| Compound | Space group | System | Method | Median relaxation time of heat-carrying phonons [ps] |
|---|---|---|---|---|
| CdZrSe3 | No. 11 | evaluated at temperature T = 300 K | ML-r²SCAN+rVV10 | 7.2 |
| In9Ga23P32 | No. 15 | evaluated at temperature T = 300 K | ML-r²SCAN | 146 |
| Ba3Sr9Te6Se2S4 | No. 12 | evaluated at temperature T = 300 K | ML-r²SCAN+rVV10 | 15.4 |
| olivine-type Lu2ZnS4 | - | evaluated at temperature T = 300 K | ML-r²SCAN | 51 |
| Pr2SiO4(CN2) | No. 2 | evaluated at temperature T = 300 K | ML-r²SCAN | 5.0 |
| SrAlBr4 | I4/mcm | at 300 K | ML-r²SCAN+U | 6.0 |
| GeAs2O6 | P42/mnm | at 300 K | ML-r²SCAN+U | 5.0 |
| ordered Cs0.5K0.5TlCl4 | No. 82 | evaluated at temperature T = 300 K | ML-r²SCAN+rVV10 | 4.8 |
| Rb2Li2HfO4 | No. 57 | evaluated at temperature T = 300 K | ML-r²SCAN | 3.07 |
| SrTm2Se4 | No. 62 | evaluated at temperature T = 300 K | ML-r²SCAN | 11.0 |
| Ca2BaTeO6 | No. 14 | evaluated at temperature T = 300 K | ML-r²SCAN+U | 3.34 |
| Lu2ScInS6 | No. 61 | evaluated at temperature T = 300 K | ML-r²SCAN | 12.0 |